Q: What does ML-r2SCAN with HSE06's shift give for amorphous Ta93B7 oxynitride with 10% N (remark: a learned potential made the glass; this method failed a lab check)?
A: The predicted band gap energy by the Tauc method is 4.1 eV.

Task: estimate the ML-r2SCAN with HSE06's shift result for melt-quenched amorphous 53.8P₂O₅-36.9TiO₂-9.2SiO₂ (mol%) (remark: a learned potential made the glass; this method failed a lab check).
Answer: predicted band gap energy by the Tauc method 4.2 eV

Task: estimate the ML-r2SCAN with HSE06's shift result for melt-quenched amorphous Ge₁₃As₃₆Sn₄Te₄₇ (remark: a learned potential made the glass; this method failed a lab check).
Answer: predicted band gap energy by the Tauc method 0.6 eV

Q: What does ML-r2SCAN with HSE06's shift give for melt-quenched amorphous 58.2TiO₂-28.4Nb₂O₅-13.5La₂O₃ (mol%) (remark: a learned potential made the glass; this method failed a lab check)?
A: The predicted band gap energy by the Tauc method is 4.2 eV.

Q: What does ML-r2SCAN with HSE06's shift give for melt-quenched amorphous Ge₉Te₆₄Se₂₇ (remark: a learned potential made the glass; this method failed a lab check)?
A: The predicted band gap energy by the Tauc method is 0.7 eV.

Task: estimate the ML-r2SCAN with HSE06's shift result for amorphous Ge17As23Sb29Te31 (remark: a learned potential made the glass; this method failed a lab check).
Answer: predicted band gap energy by the Tauc method 0.4 eV

Q: What does ML-r2SCAN with HSE06's shift give for melt-quenched amorphous 36.1Lu₂O₃-63.9MgO (mol%) (remark: a learned potential made the glass; this method failed a lab check)?
A: The predicted band gap energy by the Tauc method is 4.7 eV.

Q: What does ML-r2SCAN with HSE06's shift give for melt-quenched amorphous 51SiO₂-26ZrO₂-23TeO₂ (mol%) (remark: a learned potential made the glass; this method failed a lab check)?
A: The predicted band gap energy by the Tauc method is 4.5 eV.

Q: What does ML-r2SCAN with HSE06's shift give for melt-quenched amorphous Ge₅₆S₃₆Te₈ (remark: a learned potential made the glass; this method failed a lab check)?
A: The predicted band gap energy by the Tauc method is 0.6 eV.

Task: estimate the ML-r2SCAN with HSE06's shift result for amorphous Al77Si23 oxynitride with 20% N (remark: a learned potential made the glass; this method failed a lab check).
Answer: predicted band gap energy by the Tauc method 5.2 eV

Task: estimate the ML-r2SCAN with HSE06's shift result for amorphous Hf62Si17Ti13Zr8 oxide (remark: a learned potential made the glass; this method failed a lab check).
Answer: predicted band gap energy by the Tauc method 4.4 eV

Q: What does ML-r2SCAN with HSE06's shift give for melt-quenched amorphous As₄₃Ge₁₂Se₄₅ (remark: a learned potential made the glass; this method failed a lab check)?
A: The predicted band gap energy by the Tauc method is 1.4 eV.

Q: What does ML-r2SCAN with HSE06's shift give for melt-quenched amorphous Sb₆₆W₁₃S₂₁ (remark: a learned potential made the glass; this method failed a lab check)?
A: The predicted band gap energy by the Tauc method is 0.5 eV.

Task: estimate the ML-r2SCAN with HSE06's shift result for melt-quenched amorphous 71.7SnO₂-15.6Al₂O₃-12.7SiO₂ (mol%) (remark: a learned potential made the glass; this method failed a lab check).
Answer: predicted band gap energy by the Tauc method 2.9 eV

Task: estimate the ML-r2SCAN with HSE06's shift result for melt-quenched amorphous 50.4La₂O₃-42.5HfO₂-7.1Sc₂O₃ (mol%) (remark: a learned potential made the glass; this method failed a lab check).
Answer: predicted band gap energy by the Tauc method 5.2 eV

Task: estimate the ML-r2SCAN with HSE06's shift result for melt-quenched amorphous P₁₃Se₃₉Te₄₈ (remark: a learned potential made the glass; this method failed a lab check).
Answer: predicted band gap energy by the Tauc method 0.8 eV

Task: estimate the ML-r2SCAN with HSE06's shift result for melt-quenched amorphous Ba₂₃Te₂₅S₁₅Se₃₇ (remark: a learned potential made the glass; this method failed a lab check).
Answer: predicted band gap energy by the Tauc method 1.4 eV

Q: What does ML-r2SCAN with HSE06's shift give for melt-quenched amorphous Al₀.₅₆La₀.₃Hf₀.₁₄O₀.₆₂₈N₀.₆₂₈ (remark: a learned potential made the glass; this method failed a lab check)?
A: The predicted band gap energy by the Tauc method is 3.7 eV.

Task: estimate the ML-r2SCAN with HSE06's shift result for melt-quenched amorphous 74.3HfO₂-14.3La₂O₃-11.4TiO₂ (mol%) (remark: a learned potential made the glass; this method failed a lab check).
Answer: predicted band gap energy by the Tauc method 4.6 eV

Q: What does ML-r2SCAN with HSE06's shift give for melt-quenched amorphous Ge₃₁As₁₅Se₅₄ (remark: a learned potential made the glass; this method failed a lab check)?
A: The predicted band gap energy by the Tauc method is 1.3 eV.

Task: estimate the ML-r2SCAN with HSE06's shift result for melt-quenched amorphous 58Ta₂O₅-42Al₂O₃ (mol%) (remark: a learned potential made the glass; this method failed a lab check).
Answer: predicted band gap energy by the Tauc method 4.9 eV

Task: estimate the ML-r2SCAN with HSE06's shift result for melt-quenched amorphous 33.3Al₂O₃-29.3P₂O₅-37.4SiO₂ (mol%) (remark: a learned potential made the glass; this method failed a lab check).
Answer: predicted band gap energy by the Tauc method 7.1 eV

Q: What does ML-r2SCAN with HSE06's shift give for amorphous Si29B27Se22Ti22 oxide (remark: a learned potential made the glass; this method failed a lab check)?
A: The predicted band gap energy by the Tauc method is 4.4 eV.

Q: What does ML-r2SCAN with HSE06's shift give for melt-quenched amorphous As₂₇Se₃₉Te₃₄ (remark: a learned potential made the glass; this method failed a lab check)?
A: The predicted band gap energy by the Tauc method is 1.0 eV.